{"compound": "KTa6Se8", "space_group": "#147", "method": "ML-HSE06", "predicted band gap [eV]": 0.00}
{"compound": "Li3AcHf2S6", "space_group": "C2/m", "method": "ML-HSE06", "predicted band gap [eV]": 0.00}
{"compound": "Ra2UHfO6", "space_group": "#225", "method": "ML-HSE06", "predicted band gap [eV]": 2.85}
{"compound": "Cu3SiMo3W2O15", "space_group": "C2/c", "method": "ML-GW (G₀W₀@HSE06)", "predicted band gap [eV]": 1.19}
{"compound": "Y8TiN6", "space_group": "#148", "method": "ML-HSE06", "predicted band gap [eV]": 0.00}
{"compound": "ordered Hf0.5Zr0.5O3", "space_group": "#6", "method": "ML-G0W0 with spin-orbit coupling", "predicted band gap [eV]": 5.21}
{"compound": "MnAlGa4Te3Se5", "space_group": "P1", "method": "ML-HSE06", "predicted band gap [eV]": 1.09}
{"compound": "CaTi2SnO6", "space_group": "#11", "method": "ML-DD-r2SCANH with spin-orbit coupling", "predicted band gap [eV]": 2.50}
{"compound": "Ca3PbSe3S", "space_group": "#221", "method": "ML-HSE06", "predicted band gap [eV]": 1.22}
{"compound": "NaHgCl3", "space_group": "#2", "method": "ML-HSE06", "predicted band gap [eV]": 3.98}
{"compound": "Sr2HfH8", "space_group": "#44", "method": "ML-HSE06", "predicted band gap [eV]": 3.32}
{"compound": "Ce5AmN6", "space_group": "#12", "method": "ML-HSE06 with spin-orbit coupling", "predicted band gap [eV]": 0.00}
{"compound": "RuGeO", "space_group": "P-3m1", "method": "ML-HSE06", "predicted band gap [eV]": 0.00}
{"compound": "KGe6Mo3O19", "space_group": "#160", "method": "ML-HSE06", "predicted band gap [eV]": 1.53}
{"compound": "FeGeSi30", "space_group": "#1", "method": "ML-evGW0", "predicted band gap [eV]": 0.84}
{"compound": "ordered AlTe0.5Se0.5", "space_group": "#160", "method": "ML-HSE06", "predicted band gap [eV]": 1.51}
{"compound": "CdAl2Br8", "space_group": "#12", "method": "ML-HSE06", "predicted band gap [eV]": 4.33}
{"compound": "AcMnAsO6", "space_group": "#149", "method": "ML-HSE06", "predicted band gap [eV]": 4.29}
{"compound": "double perovskite Ba2ScSbO6", "method": "ML-evGW0", "predicted band gap [eV]": 6.33}
{"compound": "Cs2In2(Te4O10)(TeO3)2", "space_group": "P-1", "method": "ML-HSE06", "predicted band gap [eV]": 4.50}
{"compound": "ZrGe2O6", "space_group": "#60", "method": "ML-QSGW", "predicted band gap [eV]": 6.82}
{"compound": "ordered Ta0.5Nb0.5O2", "space_group": "#109", "method": "ML-GW (G₀W₀@r2SCAN)", "predicted band gap [eV]": 0.66}
{"compound": "CsTlCoHgBr4Cl4", "space_group": "#143", "method": "ML-HSE06", "predicted band gap [eV]": 2.10}
{"compound": "HfSe2S", "space_group": "P21/m", "method": "ML-HSE06", "predicted band gap [eV]": 1.03}